{"compound": "orthorhombic CaSc2O4 (001)/cubic LaAlO3 (100) heterojunction", "method": "ML-r2SCAN+rVV10 with HSE06 band edges", "valence offset (film less substrate) [eV]": 0.09}
{"compound": "Sn2Ge3Au10Se5S10", "space_group": "Cmc21", "method": "ML-r²SCAN", "electronic permittivity by r2SCAN": 7.16}
{"compound": "SrCoNiP2", "space_group": "I-4m2", "method": "ML-r²SCAN", "plasma frequency [eV]": 4.14}
{"compound": "Ho2Ir2Al", "space_group": "Immm", "method": "ML-r²SCAN", "bulk modulus [GPa]": 135}
{"compound": "GaRuNbO6", "space_group": "P42nm", "method": "ML-r2SCAN and HSE06", "electronic permittivity": 6.07}
{"compound": "ErSi/AlN (0001) metal-semiconductor junction", "method": "ML-r2SCAN with HSE06 band edges", "remark": "this method failed a lab check; 4f levels left out", "electron barrier [eV]": 2.06}
{"compound": "(001) CsYMo2O8 surface", "space_group": "P2/c", "method": "ML-r²SCAN", "ionization energy [eV]": 6.42}
{"compound": "WTe8Se7O32", "space_group": "P1", "method": "ML-r2SCANh", "remark": "without LO-TO splitting", "top optical phonon [cm-1]": 931}
{"compound": "(010) Bi2LaNi3 surface", "space_group": "Cmmm", "method": "ML-RPBE", "adsorption energy of N by RPBE [eV]": 0.37}
{"compound": "β-AlIn0.5Ga0.5O3/β-AlIn0.25Ga0.75O3 grown on β-Ga2O3(010)", "method": "an ML model of a dielectric-dependent hybrid with spin–orbit coupling", "remark": "this method failed a lab check", "hole barrier from the first layer into the second [eV]": 0.02}
{"compound": "(10-1) Pb2ScOsO6 surface", "space_group": "C2/m", "method": "ML-r²SCAN", "surface energy [J/m2]": 0.97}
{"compound": "SrSm3Ge2Se9", "space_group": "P3", "method": "ML-r2SCAN+rVV10", "mean electron mass [m_e]": 1.06}